| Crystal | Symmetry | Method | Result |
|---|---|---|---|
| NaSi₃Ni₂Sn₂Ru₃ | No. 99 | ML-r2SCAN | daylight through a 10 nm film 27.3 % |
| Mn₃Ga₂Cu₃Se₈ (manganese gallium copper selenide) | No. 121 | ML-r²SCAN+rVV10 | Young's modulus 59 GPa |